Estimates from a network trained on simulations for real and hypothetical materials:

We ran ML-DFT (r2SCAN) on hexagonal Eu₇Br₂F₁₂ in P6̄ and found that its shear modulus is 30 GPa.